# Machine-learning estimates for materials that may not exist (not calculations)

Calculations on PuS2 (P4/nmm) with ML-r2SCAN yield a formation enthalpy of -1.86 eV/atom.